Neural-network predictions for possibly hypothetical materials.

NbN/c-BN(001) was studied in ML-r²SCAN with HSE06 band edges (remark: this method failed a lab check), where its hole barrier equals 2.2 eV.
Within ML-r²SCAN with HSE06 band edges, Ti3Pt5/AlGaN2(0001) (remark: this method failed a lab check) is found to have a hole barrier of 2.6 eV.